Predictions of a model fitted to DFT for real and hypothetical materials (not calculations)

Compound, Space group, Method, Estimated bandgap energy [eV]
CoTiS₂, Pnma, ML-DFT-r2SCAN, 0.00
Y2Sc3S4, P-3m1, ML-DFT-PBEsol, 0.00
W₂Mn₂₁B₆, I4mm, ML-DFT-r2SCAN, 0.00
ScZrZn2, Cmcm, ML-DFT-r2SCAN, 0.00
LiAg2VO4, C2221, ML-r2SCANh, 2.62
Zr2CAu, P63/mmc, ML-DFT-r2SCAN, 0.00
Mg₇Zn₂₄SnO₃₂, P1, ML-DFT-r2SCAN, 0.65
Zr4NbN5, C2/m, ML-DFT-r2SCAN, 0.00